As2CoPd7Pt in P4/mmm, tetragonal by ML-r2SCAN → shear modulus 53 GPa
Co3RbS5 in C2/m, monoclinic by ML-r²SCAN+rVV10 → shear modulus 48 GPa
Na2La2Zn3In4Sn in Cmmm by ML-r2SCAN → shear modulus 29 GPa
GeMgNiO4 in Imma, orthorhombic by ML-r²SCAN+U → shear modulus 94 GPa
Hf2Zr2Ga2TeAs in P-6m2 by ML-r2SCAN → shear modulus 66 GPa
Rh2Ti3Zn in P4/mmm, tetragonal by ML-r2SCAN → shear modulus 59 GPa
Cu3Mn2O6Ta in C2/m, monoclinic by ML-r²SCAN+U → shear modulus 37 GPa
HgIn10Te16 in P-4m2, tetragonal by ML-r²SCAN+rVV10 → shear modulus 13 GPa